Compound; Space group; System; Theory; Remark; Result
TiGaMnPO6; P1, triclinic; -; ML-r2SCAN; -; ε_inf 4.03
Sc5MgSe6; C2/m, monoclinic; -; ML-r2SCAN; -; free-carrier plasma frequency 3.55 eV
Fr2SbF8; C2/m, monoclinic; -; ML-r2SCAN; -; hole effective mass 16.4 mₑ
ScGaO3; P31m, trigonal; neutral vacancy on the gallium sublattice (VGa), Ga-rich; ML-r2SCAN; -; formation enthalpy 9.16 eV
amorphous As22Se78; -; -; ML-r2SCAN+D3; a learned potential made the glass; predicted band gap excluding tail states 1.60 eV
BeCd2Te2S; Cmc21, orthorhombic; bismuth replacing cadmium (BiCd); ML-DD-RSH-CAM; further charges may be stable; (+1/0) charge transition level above the VBM 1.67 eV
Zr3Al8Ag6Sn3Pt3; F-43m; neutral Sn vacancy, Sn-rich; ML-r2SCAN; -; formation enthalpy 2.12 eV
(02-21)-oriented ZnTi4Ta4Si3 surface; R-3m, rhombohedral; -; ML-RPBE; -; E_ad of S using RPBE -3.28 eV
Cu2RhTa; Pmmn, orthorhombic; -; ML-r2SCAN, from the Fermi surface; -; mean plasma frequency 3.53 eV
Zn13PIr2Au6; Pm; -; ML-r2SCAN; -; free-carrier plasma frequency 4.38 eV
amorphous La37Al29B25C9 oxide; -; -; ML-r2SCAN with HSE06's shift; "a learned potential made the glass; this method failed a lab check"; predicted optical band gap (Tauc) 6.01 eV
tetragonal Ti5Si4 (001)/chalcopyrite-type CuPN2 (110) interface, coincidence cell 2; -; -; ML-r2SCAN+rVV10 with HSE06 band edges; this method failed a lab check; Schottky barrier to the conduction band 1.99 eV